Surrogate-model predictions

ML-predicted r²SCAN+rVV10 gives YB6(111) with a monoclinic MoO2(010) overlayer a work of interfacial separation of 2.2 J m-2.
ML-predicted r²SCAN+rVV10 predicts that SrNiF6(10-10) with a PdGa(100) overlayer (remark: this method failed a lab check: work of separation) has a work of interfacial separation of 1.7 J m-2.
ML-predicted r²SCAN+rVV10 gives InP(111)A with a Ti3SiC2(0001) overlayer (remark: this method failed a lab check: work of separation) a work of interfacial separation of 3.3 J m-2.
ML-predicted r²SCAN+rVV10 gives VFeSb(100) with a cubic La(100) overlayer (remark: this method failed a lab check: work of separation) a work of interfacial separation of 2.7 J m-2.
ML-predicted r²SCAN+rVV10 gives F-43m SiC(110) on P21/c As2Se3(010) a work of interfacial separation of 1.4 J m-2.
ML-predicted r²SCAN+rVV10 gives GdScO3(110) with a Ta3N5(110) overlayer a work of interfacial separation of 1.9 J m-2.
ML-predicted r²SCAN+rVV10 gives Sr2PdO3(001) with a ZnSe(111)A overlayer a work of interfacial separation of 0.8 J m-2.
ML-predicted r²SCAN+rVV10 predicts that CdP2(010) with a TaON(100) overlayer has a work of interfacial separation of 0.7 J m-2.
ML-predicted r²SCAN+rVV10 gives RbLaO2(10-14) with a SrMg(100) overlayer (remark: this method failed a lab check: work of separation) a work of interfacial separation of 0.7 J m-2.
ML-predicted r²SCAN+rVV10 predicts that P63/mmc CuS(0001) on R3m Ga3PO7(11-20) (remark: this method failed a lab check: work of separation) has a work of interfacial separation of 1.2 J m-2.
ML-predicted r²SCAN+rVV10 gives cubic ZrO2(111) with a NbPd3(101) overlayer (remark: this method failed a lab check: work of separation) a work of interfacial separation of 2 J m-2.
ML-predicted r²SCAN+rVV10 gives MgF2(101) with a CoSn2(110) overlayer (remark: this method failed a lab check: work of separation) a work of interfacial separation of 0.4 J m-2.